All values below are estimates from a machine-learned model of what the named method would give, not calculations or measurements. Some random noise has been added.

For reference, the surrogate r2SCAN relaxed work of separation (cost per unit area of detaching the film, with the impurity on the more favourable face) for Sc(0001) on bixbyite-type In2O3(110) with 3.4 atoms/nm² of Cl between them (remark: not checked against measurements) is about 4.9 J/m².
Surrogate r2SCAN puts the relaxed adhesion energy (work per area to split the interface, minimized over which surface keeps the impurity) for the Pb(001)/TaN-ended ε-TaN-type TaN(11-21) junction incorporating 3.8e14 S atoms per square centimetre (remark: not checked against measurements) at about 0.73 J/m2.
With the surrogate r2SCAN+rVV10 functional, the impurity-modified work of separation for the Ir(001)/B-type pentoxide-type Ta2O5(110) boundary decorated with 4.1 atoms of B per square nanometre (remark: this method failed a lab check: a work of adhesion's change between two substrates) works out to about 1.5 J/m².
Within surrogate r2SCAN, the relaxed separation work for Al(111) deposited over a sheet density of 2.5e14 H atoms per cm² on MgF2(110) (rutile structure) (remark: not checked against measurements) comes to 0.5 J/m².
Within the surrogate r2SCAN approximation, the work of separation (relaxed, with the impurity staying on whichever surface gives the lower energy) for the Pt3Sn(111)/thortveitite-type Y2Si2O7(110) interface with 9.5e14 O atoms per square centimetre (remark: not checked against measurements) takes the value 1.06 J/m².
The surrogate r2SCAN+rVV10 value of the work of separation after relaxation for Al(111) on Si3N4(10-10) (β-silicon nitride structure) with 10.2 atoms of F per square nanometre trapped beneath the film (remark: this method failed its lab check) is 2.6 J/m2.
We consider the Pd(001)/β-silicon nitride-type Si3N4(0001) interface with S at a coverage of 0.30 ML (remark: this method failed its lab check), for which the surrogate r2SCAN+rVV10 relaxed work of adhesion is 1.16 J/m².
Surrogate r2SCAN predicts the relaxed adhesion energy (work per area to split the interface, minimized over which surface keeps the impurity) for Os(0001) in contact with anti-CdI2-type Ta2C(01-12) across an interface containing Cl at a dose of 1.1e15 cm^-2 (remark: not checked against measurements) to be about 0.3 J/m2.
